Estimated by a model fitted to DFT

| formula | method | remark | W_sep [J m-2] |
|---|---|---|---|
| Cd(0001)/X1 oxyorthosilicate-type La2SiO5(100) | surrogate r2SCAN+rVV10 | this method failed a lab check: a work of adhesion's change between two substrates | 0.7 |
| Nb3Te(110) [Pm-3n] on top of ZrS3(001) [P21/m] | surrogate r2SCAN+rVV10 | this method failed a lab check: work of separation | 3.6 |
| Fm-3m Al(100) on Pm-3m SrZrO3(110) | surrogate r2SCAN+rVV10 | this method failed a lab check: work of separation | 1.4 |
| Co2FeSi(100) [Fm-3m] on top of La(100) [Fm-3m] | surrogate r2SCAN+rVV10 | - | 3.7 |
| K(110) [Im-3m] on top of Ca2Al2O5(010) [Ima2] | surrogate r2SCAN+rVV10 | this method failed a lab check: work of separation | 0.7 |
| Ta(100) [Im-3m] on top of NbSe3(001) [P21/m] | surrogate r2SCAN+rVV10 | - | 3.2 |
| Rh(001)/rock salt-type SrO(110) | surrogate r2SCAN+rVV10 | this method failed a lab check: a work of adhesion's change between two substrates | 1.7 |
| ScAl3(110) [Pm-3m] on top of InP(110) [F-43m] | surrogate r2SCAN+rVV10 | this method failed a lab check: work of separation | 1.7 |
| Cmcm ScSi(001) on P-3m1 SrMg2As2(0001) | surrogate r2SCAN+rVV10 | this method failed a lab check: work of separation | 1.2 |
| Nb3Te(110) [Pm-3n] on top of LaGaO3(100) [Pnma] | surrogate r2SCAN+rVV10 | this method failed a lab check: work of separation | 2.8 |
| CuGaS2(101) [I-42d] on top of HfSe3(001) [P21/m] | surrogate r2SCAN+rVV10 | - | 0.3 |
| Sr2Nb5O9(001) [P4/mmm] on top of In(101) [I4/mmm] | surrogate r2SCAN+rVV10 | - | 0.9 |
| Sr2TiO4(001) [I4/mmm] on top of K2PdCl4(111) [P4/mmm] | surrogate r2SCAN+rVV10 | - | 0.3 |
| Fe(111) [Im-3m] on top of Co2Si(001) [Pnma] | surrogate r2SCAN+rVV10 | - | 4.9 |
| P6/mmm TiB2(0001) on I-42d CuInS2(101) | surrogate r2SCAN+rVV10 | this method failed a lab check: work of separation | 3.7 |
| Nd2O2S(0001) [P-3m1] on top of RbHoO2(10-14) [R-3m] | surrogate r2SCAN+rVV10 | - | 0.9 |
| Pm-3m SmRh(111) on Pm-3m CsPbBr3(100) | surrogate r2SCAN+rVV10 | this method failed a lab check: work of separation | 1.4 |
| Zr(0001)/rutile-type SnO2(110) | surrogate r2SCAN+rVV10 | this method failed a lab check: a work of adhesion's change between two substrates | 4.6 |
| LaMg3(100) [Fm-3m] on top of Ac(110) [Fm-3m] | surrogate r2SCAN+rVV10 | - | 1.5 |
| CoAl(110)/Ga2O3(0001) (corundum type) | surrogate r2SCAN+rVV10 | this method failed a lab check: a work of adhesion's change between two substrates | 1.3 |
| CaAg(111) [Cmcm] on top of ScAl3(110) [Pm-3m] | surrogate r2SCAN+rVV10 | - | 1.7 |
| Be(0001)/Sr-ended orthorhombic perovskite-type SrSnO3(010) | surrogate r2SCAN+rVV10 | this method failed a lab check: a work of adhesion's change between two substrates | 1 |
| P-43m Cu3TaS4(110) on F-43m LuNiSb(110) | surrogate r2SCAN+rVV10 | - | 1.4 |
| TaO2(100) [P42/mnm] on top of IrGe(011) [Pnma] | surrogate r2SCAN+rVV10 | - | 0.8 |
| Mg(10-11) [P63/mmc] on top of NbN(10-12) [P-6m2] | surrogate r2SCAN+rVV10 | - | 2.8 |
| ZrTe(10-11) [P-6m2] on top of W5Si3(100) [I4/mcm] | surrogate r2SCAN+rVV10 | - | 2.5 |
| TiC(100) [Fm-3m] on top of NdMg2(111) [Fd-3m] | surrogate r2SCAN+rVV10 | - | 2.2 |
| Im-3m K(111) on Pm-3n Nb3Te(111) | surrogate r2SCAN+rVV10 | - | 0.8 |
| YI3(0001) [R-3] on top of GaP(100) [F-43m] | surrogate r2SCAN+rVV10 | - | 0.3 |
| Sb(01-15) [R-3m] on top of CaIr2P2(10-10) [P3221] | surrogate r2SCAN+rVV10 | this method failed a lab check: work of separation | 1.3 |
| GdSb(100) [Fm-3m] on top of GeTe(110) [Fm-3m] | surrogate r2SCAN+rVV10 | this method failed a lab check: work of separation | 0.8 |
| LaCuO3(01-12) [R-3c] on top of HfW2(100) [Fd-3m] | surrogate r2SCAN+rVV10 | - | 8.1 |